| crystal | functional | remark | result |
|---|---|---|---|
| glassy Ge-Te-Sb-Se (29 at.% Te, 16 at.% Sb and 10 at.% Se, balance Ge) | ML-r²SCAN+rVV10 | a learned potential made the glass | formation energy 0.05 eV per atom |
| Na0.5Ag0.5SbO3/SrHf0.75Sn0.25O3 on NdScO3(001) | an ML model of a dielectric-dependent hybrid with spin–orbit coupling | this method failed a lab check | ΔEc (SrHf₀.₇₅Sn₀.₂₅O₃ relative to Na₀.₅Ag₀.₅SbO₃) 3.95 eV |
| orthorhombic ZnGeN₂(010) with a face-centered cubic Au(111) overlayer | ML-r²SCAN+rVV10 | this method failed a lab check | W_sep 1.48 J/m^2 |
| RuO₂ on top of CdS(101̄0) | ML-r2SCAN | - | energy per unit interface area 0.41 J/m^2 |